{"formula": "Ta3B2(100)/InGaO3(11-20) junction", "xc": "ML-r2SCAN+rVV10", "remark": "this method failed a lab check", "work of separation per unit area [J m⁻²]": 3.5}
{"formula": "Ta2N(11-2-1)/LiZn(111) junction", "xc": "ML-r2SCAN+rVV10", "remark": "this method failed a lab check", "work of separation per unit area [J m⁻²]": 2.2}
{"formula": "MgI2(0001)/ZrSiO4(110) junction", "xc": "ML-r2SCAN+rVV10", "remark": "this method failed a lab check", "work of separation per unit area [J m⁻²]": 0.2}
{"formula": "CoSn(20-21)/GeSb2Te4(0001) junction", "xc": "ML-r2SCAN+rVV10", "remark": "this method failed a lab check", "work of separation per unit area [J m⁻²]": 1.0}
{"formula": "P-43m Cu3VSe4(110) on Pca21 Bi2MoO6(100)", "xc": "ML-r2SCAN+rVV10", "remark": "this method failed a lab check", "work of separation per unit area [J m⁻²]": 0.7}
{"formula": "Fd-3m SrPd2(100) on C2/c Bi2Ti4O11(201)", "xc": "ML-r2SCAN+rVV10", "remark": "this method failed a lab check", "work of separation per unit area [J m⁻²]": 1.9}
{"formula": "t-ZrO2(001)/Hf2Te(001) junction", "xc": "ML-r2SCAN+rVV10", "remark": "this method failed a lab check", "work of separation per unit area [J m⁻²]": 1.3}
{"formula": "P4/nmm NaMgAs(001) on P3121 Se(10-10)", "xc": "ML-r2SCAN+rVV10", "remark": "this method failed a lab check", "work of separation per unit area [J m⁻²]": 0.4}